At the ML-DFT (r2SCAN) level, the Al2ZrO5 (011) surface [Cmcm] shows an ionization potential of 6.93 eV.
According to ML-r2SCAN+U, Ca7V3Ga2Ge3O19 [Pm] has an effective mass of electrons of 0.48 m_e.